Learned estimates of DFT results for possibly hypothetical materials.

Within ML-r2SCAN, the (Ga_Zn + Zn_Ga) defect complex in Mg6Zn2Ga (Immm) (charge: 0) is found to have a formation energy of a pair of neighbouring anti-site defects of 0.01 eV. Within ML-r2SCAN+rVV10, the (102) surface of Zn4SbPI2 (I-42m) is found to have a surface formation energy of 0.46 J/m². Ga2O3-Y2O3 glass (molar ratio 96:4) was studied in ML-r2SCAN (remark: a learned potential made the glass), where its predicted bandgap energy with band tails included equals 3.17 eV. An interstitial Cu atom in SiO2 (P3221) (optimal growth conditions for forming the defect) was studied in ML-r2SCAN with HSE06 band edges (remark: further charges may be stable), where its defect formation energy at mid-gap equals 2.24 eV. A vacant Np site in LiTlNpCl6 (P-31c) was studied in ML-r2SCAN+rVV10 with HSE06 band edges (remark: further charges may be stable), where its trap level E_t − E_v (-1/0) equals 1.18 eV. Within ML-r2SCAN+rVV10 with HSE06 band edges, monoclinic NbSb2(20-1)/cubic Y2Ti2O7(100) (remark: this method failed a lab check) is found to have an electron Schottky barrier of 0.81 eV. Within ML-r2SCAN, quasi-harmonic to first order, Ce2GdMg4Ga5Ag10 (P-4m2) is found to have a mean linear thermal expansion coefficient at 300 K from r2SCAN of 17.1 10⁻⁶/K. Within ML-r2SCAN, a (112)-oriented surface of LaFeCl6 (P4122) is found to have a surface formation energy of 0.15 J/m². Within ML-HSE06+SOC, the AlP0.9375As0.0625/Al0.5In0.5P interface grown on AlAs0.8125P0.1875(110) (remark: this method failed a lab check) is found to have a valence band offset of AlAs0.0625P0.9375 with respect to In0.5Al0.5P of -0.17 eV. Within ML-r2SCAN, CaZnTi2N4 (Cmcm) is found to have a predicted energy gap of 0.36 eV. Within an ML model of a dielectric-dependent hybrid+SOC, AgTaO3/KTaO3 on BiSc0.75In0.25O3(001) (remark: this method failed a lab check) is found to have a valence band offset of AgTaO3 with respect to KTaO3 of 0.54 eV. A (110)-oriented surface of SrFe4Ga2 (Pnnm) was studied in ML-r2SCAN, where its DFT-r2SCAN adsorption energy of atomic oxygen equals -1.75 eV.